| compound | symmetry | system | method | remark | result |
|---|---|---|---|---|---|
| C6H8N2O6 | C2/c | - | ML-r²SCAN, quasi-harmonic to first order | - | direction-averaged linear expansion coefficient αL(300 K) computed with the r2SCAN functional 19 10⁻⁶/K |
| SrAgSbS3 | P21/m | - | ML-r²SCAN+rVV10 | - | ΔHf -1.0 eV per atom |
| Fm-3m HfC(100)/Pnma Sr2Sn(100) junction | - | - | ML-r²SCAN+rVV10 | this method failed a lab check | separation work 0.9 J/m2 |
| Sc2Zr2TaNbO12 | P2 | - | ML-PBE0 | - | static dielectric constant κ 30 |
| Ca2Sc2In | C2/c, No. 15 | - | ML-DFT (r2SCAN) | - | modulus of rigidity 22 GPa |
| sodium niobate | Pnma, No. 62 | - | ML-r²SCAN+rVV10 | - | hole effective mass mp* 3 m₀ |
| W | Pm-3n | dilute Pd solute | ML-DFT (r2SCAN) | - | solution energy relative to the elemental solute 0.7 eV |
| Zr6N5 | R-3 | (11-20) surface | ML-DFT (r2SCAN) | - | electron work function 3.0 eV |
| Ba3MoO6 (1-20) surface | P1, No. 1 | from the bulk band edges | ML-DFT (r2SCAN) | - | E_vac − E_VBM 4.9 eV |
| PdGeSb (100) surface | P2_1/c, No. 14 | - | ML-RPBE | - | DFT-RPBE adsorption energy E_ads of H 0.2 eV |
| β-Al0.25In0.25Ga1.5O3/β-Al1.5Ga0.5O3 on β-Al0.75Ga1.25O3(−201) | - | - | an ML model of a dielectric-dependent hybrid+SOC | this method failed a lab check | band offset VBM(β-Al0.25In0.25Ga1.5O3) − VBM(β-Al1.5Ga0.5O3) 0.6 eV |
| MgSnO3 | P-421m | - | ML-hybrid DFT (HSE06) | - | electronic dielectric constant 3.5 |
| Ba2TeS | R-3m | at 300 K | ML-r²SCAN+rVV10 | - | isotopically pure κph 4 W/(m K) |
| V2CTe2 | R-3m, No. 166 | - | ML-DFT-LDA | - | estimated band gap 0.0 eV |
| BaSnO3/NaSbO3 heterojunction, (001) orientation, at the in-plane lattice constant of BaGeO3 | - | - | an ML model of a dielectric-dependent hybrid+SOC | this method failed a lab check | band offset CBM(NaSbO3) − CBM(BaSnO3) -0.7 eV |
| Nd2(CN2)NBr | Cmmm, No. 65 | - | ML-r²SCAN+rVV10 | - | modulus of rigidity 32 GPa |
| non-crystalline S74Sb26 | - | - | ML-r²SCAN+D3 | a learned potential made the glass | estimated E_gap (excl. tail states) 1.4 eV |
| Rh2MnIn (110) surface | Fm-3m, No. 225 | - | ML-DFT (r2SCAN) | - | electron work function 4.5 eV |
| Sr4Hf3Mo9O40 | P1 | neutral Mo vacancy, Mo-rich | ML-DFT (r2SCAN) | - | defect formation energy 10.5 eV |
| Ti3Sn4Ge2S12 | Pbam, No. 55 | - | ML-r²SCAN+rVV10 | - | modulus of rigidity 19 GPa |
| amorphous Si55In28Co17 oxynitride with 48% N | - | - | ML-DFT (r2SCAN) | a learned potential made the glass | static dielectric constant 11 |
| Bi3Ta on top of a-ZrO2 | - | - | ML-DFT (r2SCAN) | a learned potential made the glass; this method failed a lab check | gate electrode EWF 4.4 eV |
| Zr2WO4(PO4)2 | Pbcn | C on O's site | ML-hybrid DFT (HSE06) | further charges may be stable | (+/0) defect level above the top of the valence band 2.9 eV |
| W2AlSi | P4mm, No. 99 | - | ML-DFT (r2SCAN) | - | plasma energy ħω_p 4.1 eV |